Rough figures, taken from calculations and perturbed at random.

For a F–La defect pair (FO–LaHf) in ordered Hf0.5Zr0.5O2 (Pc, an ordered alloy) (remark: the host may rearrange around F_O–La_Hf(+2)), the (+/2+) double donor level above the valence band at the approximate PBE0 level of theory is 1.09 eV.
In approximate r2SCAN, the (+/2+) double donor level above the valence band associated with a Cl–H defect pair (Cl_Se–H_i) in 2H-WSe2 is 0.1 eV.
The (3-/2-) triple acceptor level above the valence band that approximate HSE06 assigns to the Al–vacancy pair (AlGe–VGe) in diamond-cubic Ge (Fd-3m) (remark: Al_Ge–v_Ge(-2) may not be converged) is 0.64 eV.
The short answer is that the approximate HSE06 (-/0) acceptor level above the valence band for a Mg–vacancy defect pair (MgAl–VAl) in wurtzite AlN (remark: Mg_Al–v_Al can rearrange into a lower defect) is about 1.7 eV.
The table lists the approximate r2SCAN (0/+) donor level above the valence band for Li on Al's site next to Zn on Al's site in wurtzite AlN (P63mc) as -0.1 eV.
Checked the approximate r2SCAN (0/+) donor level above the valence band for C on O's site next to N on O's site in HfZrO4 (Pc, an ordered alloy) (remark: a level of C_O–N_O may be missing) and got about 2.1 eV.
Property: (-/0) acceptor level above the valence band; system: a B–Y defect pair (BAl–YAl) in wurtzite AlN; approximate HSE06 value: 5.70 eV.
Approximate r2SCAN puts the (0/+) donor level above the valence band for an Al–Ti defect pair (AlHf–TiHf) in HfO2 (Pca21) (remark: the host may rearrange around Al_Hf–Ti_Hf(+1)) at about -0.2 eV.
The (2-/0) transition level above the valence band obtained with approximate r2SCAN for a Mg–Sr defect pair (MgHf–SrHf) in ordered Hf0.5Zr0.5O2 (Pc, an ordered alloy) (remark: the host may rearrange around Mg_Hf–Sr_Hf(-2)) is 0.33 eV.
Method: approximate HSE06; property: (0/+) donor level above the valence band; structure: a Ge–Zn defect pair (GeIn–ZnIn) in bixbyite In2O3 (Ia-3); value: about 0.48 eV.
The entry for an Al–W defect pair (AlHf–WHf) in ordered Hf0.5Zr0.5O2 (Pc, an ordered alloy) (remark: some electrons of Al_Hf–W_Hf(-4) may be the host's own; Al_Hf–W_Hf(-4) may not be converged; some electrons of Al_Hf–W_Hf(-5) may be the host's own; Al_Hf–W_Hf(-5) may not be converged) records the approximate r2SCAN (5-/4-) transition level above the valence band as about 4.5 eV.
Entry for Be on B's site next to a vacancy of B in cubic BAs (F-43m): approximate r2SCAN (-/0) acceptor level above the valence band = 0.18 eV.
